| crystal | symmetry | system | method | specific surface energy [J/m2] |
|---|---|---|---|---|
| Mg5Ag2Ga | Pbam | (041) facet | ML-r²SCAN+rVV10 | 0.9 |
| BaTe2O7 | P-1 | (01-1) surface | ML-r2SCAN | 0.7 |
| BaRh3Sb2 | C2/m | (001) facet | ML-r2SCAN | 0.9 |
| NiCd3 | I4/mmm | (110) facet | ML-r2SCAN | 0.9 |
| PtIrGa3 | I4mm | (001) facet | ML-r2SCAN | 1.1 |
| Mg2CdSe3 | Cmc2_1 | (010) facet | ML-r²SCAN+rVV10 | 0.5 |
| BaYO2 | R-3m | (0001) facet | ML-r²SCAN+rVV10 | 0.8 |
| magnesium silicon nitride (MgSiN2) | P-4m2 | (113) facet | ML-r2SCAN | 2.3 |
| Nb2TcIn | P6_3/mmc | (10-12) facet | ML-r2SCAN | 2.0 |
| DyHfO | R-3m | (0001) facet | ML-r2SCAN | 1.3 |
| Li2TaO3 | C2 | (310) facet | ML-r2SCAN | 1.0 |
| La2MnIrN4 | P2_1/c | (010) facet | ML-r2SCAN | 1.2 |